Neural-network predictions for possibly hypothetical materials (not first-principles results).

ML-r²SCAN run on orthorhombic Au4 Ga1 Mg1 (Cmmm), Ga/Au site exchange, charge: 0 finished: formation energy of a pair of neighbouring anti-site defects = 0.34 eV
ML-r²SCAN+rVV10 run on VNi3 (112) (I4/mmm)/AlN (0001)B (P6_3mc), coincidence cell 2 (remark: this method failed a lab check) finished: interface separation energy = 3.66 J/m^2
ML-HSE run on hexagonal Al1 B2 Cs2 O1 Rb2 (P-6m2) finished: predicted VBM–CBM gap = 0.00 eV
ML-r²SCAN with HSE06 band edges run on WRh3/Si (100) Schottky contact (remark: this method failed a lab check) finished: φBn = 0.61 eV
ML-r²SCAN+rVV10 run on LaRh (010) (Cmcm)/Ca4Bi2O (001) (I4/mmm) (remark: this method failed a lab check) finished: interface separation energy = 0.91 J/m^2
ML-r²SCAN run on orthorhombic Hf1 Nb3 Se1 (Pnma), point defect V_Hf⁰, hafnium chemical potential at its upper limit finished: defect formation enthalpy ΔHf = 2.96 eV
an ML model of a dielectric-dependent hybrid+SOC run on β-AlGaO3/β-(AlxGa1−x)2O3 (x = 0.75) heterojunction, coherently strained to (−201)-oriented β-Ga2O3 (remark: this method failed a lab check) finished: VBO (first layer relative to the second layer) = 0.18 eV
ML-r²SCAN+rVV10 run on melt-quenched amorphous Ge6As72Se22 (remark: a learned potential made the glass) finished: Young's modulus = 24.5 GPa